Values estimated by a neural network for materials that may not exist:

When La6Ge2SbSe3 (Pnma) is calculated with ML-r2SCAN+rVV10, the Drude plasma frequency is 2.32 eV. When Mn5Au5Y2 (Pmmm) is calculated with ML-r²SCAN, the Drude plasma frequency is 3.14 eV. When Zr3Mo3Si4 (Amm2) is calculated with ML-r²SCAN, the Drude plasma frequency is 2.29 eV. We ran ML-r²SCAN on LaRhAlSi2 (I-4m2) and found that its Drude plasma frequency is 3.62 eV. When CrNbB2 (Pnma) is calculated with ML-r²SCAN, the Drude plasma frequency is 2.67 eV. When Fe4Ti3Sc3Y4Ge2 (P4/mmm) is calculated with ML-r²SCAN, the Drude plasma frequency is 2.20 eV. When PtPd4Mg5 (P4/mmm) is calculated with ML-r²SCAN, the Drude plasma frequency is 6.27 eV. We ran ML-r²SCAN on Pt2Ni25Hf2Y4 (Fmmm) and found that its Drude plasma frequency is 2.82 eV. When In3TlLa (I-4m2) is calculated with ML-r²SCAN, the intraband plasma energy at the r2SCAN level is 4.05 eV. When ZrScB4Pd9 (C2/m) is calculated with ML-r²SCAN, the Drude plasma frequency is 3.29 eV. We ran ML-r²SCAN on Pd4IrIn3Al5Ba (P4/mmm) and found that its Drude plasma frequency is 4.96 eV. We ran ML-r²SCAN on PtBaSb (P213) and found that its Drude plasma frequency is 1.95 eV.